## ScHf<sub>4</sub>C<sub>3</sub>N<sub>2</sub> in R-3m, (10-11) surface
ML-BEEF-vdW, on RPBE's structures results
adsorption energy ΔE_S calculated with the BEEF-vdW functional: -2.32 eV

## HfTa2B4 in Immm, (013) surface
ML-RPBE results
O adsorption energy (RPBE): -1.96 eV

## Ca<sub>4</sub>In<sub>4</sub>Ga<sub>2</sub>Ag<sub>4</sub>Pd<sub>3</sub> in Pmmm, (001) surface
ML-RPBE results
C adsorption energy (RPBE): 3.54 eV

## SrAg<sub>6</sub>Zn<sub>4</sub> in P-6m2, (10-10) surface
ML-RPBE results
Cl adsorption energy (RPBE): -1.78 eV

## Fe3Ni5 in Cmmm, (221) surface
ML-RPBE results
H adsorption energy (RPBE): -0.47 eV

## Tc3GeRuPt2 in P6_3/mmc, (10-10)-oriented surface
ML-r²SCAN results
adsorption energy E<sub>ads</sub> of S at the r2SCAN level: -2.21 eV

## MnRh<sub>2</sub>S<sub>4</sub> in Fd-3m, (310) surface
ML-r²SCAN results
adsorption energy E<sub>ads</sub> of H at the r2SCAN level: -0.35 eV

## CaPdZn in Cmcm, (130) surface
an ML model of the study of adsorption in HSE06 (starting from r²SCAN's structures) results
CO adsorption energy (HSE06): -0.79 eV